Properties predicted by machine learning

Task: estimate the ML-r2SCAN+rVV10 result for the Al2O3 (0001) (corundum structure)–Sb (0001) interface (remark: this method failed a lab check).
Answer: work of separation 0.42 J/m^2